Predictions of a model fitted to DFT for materials that may not exist.

Ag₆TaVS₈ in P4̄m2, No. 115 was studied in ML-r2SCAN+rVV10 and r2SCAN, where its dimensionless Fröhlich hole–phonon coupling constant equals 0.28. Within ML-r2SCAN meta-GGA, SnNb2O6 in Cc is found to have a dimensionless Fröhlich hole–phonon coupling constant of 4. Na₃Ga(PO₄)₂ in C2/m, No. 12 was studied in ML-r2SCAN meta-GGA, where its dimensionless Fröhlich hole–phonon coupling constant equals 8. NaLuCd₂Te₄ in P3̄m1, No. 164 was studied in ML-r2SCAN meta-GGA, where its dimensionless Fröhlich hole–phonon coupling constant equals 1.3. Within ML-r2SCAN meta-GGA, Ni₂P₂O₇ in C2/c, No. 15 is found to have a dimensionless Fröhlich hole–phonon coupling constant of 6. Within ML-r2SCAN meta-GGA, BaCaO₂ in Pnma, No. 62 is found to have a dimensionless Fröhlich hole–phonon coupling constant of 5. BaLa2In2O7 in P42/mnm was studied in ML-r2SCAN meta-GGA, where its dimensionless Fröhlich hole–phonon coupling constant equals 4. Within ML-r2SCAN meta-GGA, MnSnS4 in P2/m is found to have a dimensionless Fröhlich hole–phonon coupling constant of 0.8. La₂MgBe₂₈Po₇Te₂₅ in P4̄, No. 81 was studied in ML-r2SCAN+rVV10 and r2SCAN, where its dimensionless Fröhlich hole–phonon coupling constant equals 0.5. Within ML-r2SCAN meta-GGA, La₂Sn₂O₇ in P1, No. 1 is found to have a dimensionless Fröhlich hole–phonon coupling constant of 6. Bi₂Te₃ in P3̄m1, No. 164 was studied in ML-r2SCAN+rVV10 and r2SCAN, where its dimensionless Fröhlich hole–phonon coupling constant equals 0.5. Tl₂(Si₂H₂O₄)(Si₂O₄) in I4/mmm, No. 139 was studied in ML-r2SCAN+rVV10 and r2SCAN, where its dimensionless Fröhlich hole–phonon coupling constant equals 7.